Machine-learning estimates for possibly hypothetical materials.

* AgSbIn2S4 in I-4, Ag and Sb on each other's sites, charge: 0: ML-r²SCAN energy cost of swapping two nearby atoms 0.51 eV